Predictions of a model fitted to DFT:

[ML-r2SCAN+rVV10] amorphous C82H18 at 2.601 g/cm³ (remark: a learned potential made the glass): Young's modulus E = 438 GPa
[ML-HSE06 hybrid DFT] gadolinium aluminum hafnium oxide (GdAl23Hf6O48) [Pm]: estimated electronic band gap = 6.09 eV
[ML-GGA-PBEsol] TiNb2V5Ge3B2 [I4/mcm]: bulk modulus B0 = 205 GPa
[ML-r2SCAN meta-GGA] In2PtZn [F-43m]: plasma frequency = 6.97 eV
[ML-r2SCAN+rVV10] GeSe2 bilayer (remark: this method failed a lab check): work of separation = 0.262 J m-2
[ML-HSE06 on a learned potential's paths] Ba4ZrO6 [R-3c], Ba migration by the vacancy mechanism, charge: 2, path: the easiest: migration barrier = 1.46 eV
[ML-r2SCAN meta-GGA] GaTaO4 [P2/c]: static dielectric constant ε0 = 21.1
[ML-r2SCAN meta-GGA] Ge in Co at 600 K: Gibbs free energy of grain boundary segregation = -0.32 eV
[an ML model of a dielectric-dependent hybrid + SOC] β-AlGa0.5In0.5O3–β-AlGa0.75In0.25O3 heterointerface grown on β-Sc2O3(−201) (remark: this method failed a lab check): ΔEc (second layer relative to the first layer) = 0.37 eV
[ML-r2SCAN+rVV10] Ag(111) on OsO2(101) (rutile structure) (remark: this method failed a lab check): work of separation = 1.32 J m-2
[ML-r2SCAN meta-GGA] Mg4Zr4Sc8Co intermetallic [Pm]: ΔEf = -0.01 eV per atom
[ML-r2SCAN+rVV10] amorphous silicon tellurium oxynitride (Si0.95Te0.05O0.979N0.68) (remark: a learned potential made the glass): volumetric mass density = 2.82 g cm⁻³
[an ML model of a dielectric-dependent hybrid + SOC] SrGe0.75Ti0.25O3–LaSc0.5Al0.5O3 heterointerface grown on KNbO3(001) (remark: this method failed a lab check): ΔEv (first layer relative to the second layer) = 0.23 eV
[ML-r2SCAN meta-GGA] YRu2GeSi [I4mm]: estimated electronic band gap = 0.00 eV
[ML-HSE06 hybrid DFT] strontium manganese palladium oxide (Sr21MnPd10O43) [I4/mcm]: estimated electronic band gap = 2.03 eV
[ML-r2SCAN with HSE06 band edges] AlGaN2(0001) with a TiC overlayer (remark: this method failed a lab check): barrier height ΦBn = 2.09 eV